Surrogate-model predictions

At the ML-r²SCAN+rVV10 level, a film of Li(100) (Im-3m) on BaGeF6(10-10) (R-3m) (remark: this method failed a lab check: work of separation) shows a work of separation of 0.86 J m⁻².

At the ML-r²SCAN+rVV10 level, a film of NbP(001) (I4_1md) on HgF2(111) (Fm-3m) (remark: this method failed a lab check: work of separation) shows a work of separation of 4.03 J m⁻².

According to ML-r²SCAN+rVV10, a film of Ni3Sn4(20-1) (C2/m) on BiAlO3(11-20) (R3c) (remark: this method failed a lab check: work of separation) has a work of separation of 1.19 J m⁻².

According to ML-r²SCAN+rVV10, a film of MoSi2(001) (I4/mmm) on SrMg2Sb2(10-11) (P-3m1) (remark: this method failed a lab check: work of separation) has a work of separation of 0.98 J m⁻².